Surrogate-model predictions

When the TaN-terminated ditantalum nitride (11−21) (ε-Fe2N structure)–zinc (0001) interface is calculated with surrogate r2SCAN+rVV10 (remark: this method has passed no lab check, and failed one on pairs that react), the work of separation is 2.6 J/m². We ran surrogate r2SCAN+rVV10 on trinickel silicide (111)/YGa2 (0001) and found that its work of separation is 3.3 J/m². We ran surrogate r2SCAN+rVV10 on platinum manganese (101)/LaMg (100) and found that its work of separation is 2.6 J/m². We ran surrogate r2SCAN+rVV10 on chromium monoboride (010)/tetragonal yttrium disilicide (001) and found that its work of separation is 5.6 J/m². We ran surrogate r2SCAN+rVV10 on dysprosium dihydride (111)/palladium (111) and found that its work of separation is 3.4 J/m². When calcium (111)/barium carbonate (100) is calculated with surrogate r2SCAN+rVV10 (remark: this method failed a lab check: work of separation), the work of separation is 0.8 J/m². We ran surrogate r2SCAN+rVV10 on HoMg (110)/HfIr3 (100) and found that its work of separation is 4.5 J/m². When molybdenum digermanide (001)/dimolybdenum carbide (101) is calculated with surrogate r2SCAN+rVV10, the work of separation is 4.3 J/m². When the Ga-terminated Ti2GaC (0001) (211 MAX structure)–calcium (111) interface is calculated with surrogate r2SCAN+rVV10 (remark: this method has passed no lab check, and failed one on pairs that react), the work of separation is 2 J/m². We ran surrogate r2SCAN+rVV10 on TaNi2 (001)/FeAl6 (100) and found that its work of separation is 4.2 J/m². We ran surrogate r2SCAN+rVV10 on I4/m Ti4O5(100) on R-3 ZnSnF6(11-20) (remark: this method failed a lab check: work of separation) and found that its work of separation is 2.8 J/m². We ran surrogate r2SCAN+rVV10 on nickel monoaluminide (110)/osmium (10-11) and found that its work of separation is 4.7 J/m². We ran surrogate r2SCAN+rVV10 on the TaN-terminated ditantalum nitride (11−21) (ε-Fe2N structure)–vanadium (110) interface (remark: this method has passed no lab check, and failed one on pairs that react) and found that its work of separation is 4.6 J/m². When titanium monoxide (20-1)/tin(IV) fluoride (001) is calculated with surrogate r2SCAN+rVV10 (remark: this method failed a lab check: work of separation), the work of separation is 1.8 J/m². We ran surrogate r2SCAN+rVV10 on hafnium ditelluride (0001)/iron palladium (101) and found that its work of separation is 1.1 J/m². When lanthanum dihydride (111)/hexagonal carbon (0001) is calculated with surrogate r2SCAN+rVV10, the work of separation is 0.6 J/m². We ran surrogate r2SCAN+rVV10 on the carbon (110) (diamond structure)–hafnium (0001) interface (remark: this method failed its lab check) and found that its work of separation is 5.8 J/m². We ran surrogate r2SCAN+rVV10 on the WC-terminated ditungsten carbide (110) (ζ-Fe2N structure)–indium (101) interface (remark: this method has passed no lab check, and failed one on pairs that react) and found that its work of separation is 2.4 J/m². We ran surrogate r2SCAN+rVV10 on LuMg (110)/silver (111) and found that its work of separation is 2.4 J/m². We ran surrogate r2SCAN+rVV10 on gallium (001)/tungsten disilicide (001) and found that its work of separation is 1.9 J/m². When PdCoO2 (01-12)/copper (110) is calculated with surrogate r2SCAN+rVV10, the work of separation is 2.1 J/m². We ran surrogate r2SCAN+rVV10 on YPt3 (111)/CaGa4O7 (110) (remark: this method failed a lab check: work of separation) and found that its work of separation is 2 J/m². When the Sr-terminated strontium hafnate (010) (orthorhombic perovskite structure)–cerium (111) interface is calculated with surrogate r2SCAN+rVV10 (remark: this method failed a lab check: a work of adhesion's change between two substrates), the work of separation is 1.3 J/m². We ran surrogate r2SCAN+rVV10 on ruthenium (0001)/HoTl (110) and found that its work of separation is 3.4 J/m².